Estimated by a model fitted to DFT

Within ML-estimated r2SCAN+rVV10, ScPt (111) deposited on K2PdCl4 (111) (remark: this method failed a lab check: work of separation) is found to have a work of separation of 2.01 J/m².

Within ML-estimated r2SCAN+rVV10, P6/mmm LaGa2(10-11) on P-3m1 La2O3(0001) (remark: this method failed a lab check: work of separation) is found to have a work of separation of 0.94 J/m².

Pm-3m ScF3(110) on I-42d CuInS2(110) was studied in ML-estimated r2SCAN+rVV10, where its work of separation equals 1.09 J/m².

P3221 SiO2(10-10) on P3121 GaPO4(0001) was studied in ML-estimated r2SCAN+rVV10, where its work of separation equals 2.38 J/m².

Fm-3m Fe3Al(110) on Pm-3m LaPd3(110) was studied in ML-estimated r2SCAN+rVV10, where its work of separation equals 3.6 J/m².

Pnma Cr3C2(001) on P63/mmc SrIn2P2(0001) was studied in ML-estimated r2SCAN+rVV10 (remark: this method failed a lab check: work of separation), where its work of separation equals 2.34 J/m².

Re (0001) deposited on Ca3SnO (110) was studied in ML-estimated r2SCAN+rVV10 (remark: this method failed a lab check: work of separation), where its work of separation equals 1.57 J/m².

Within ML-estimated r2SCAN+rVV10, hexagonal NbN (10-11) deposited on CoB (110) is found to have a work of separation of 4.43 J/m².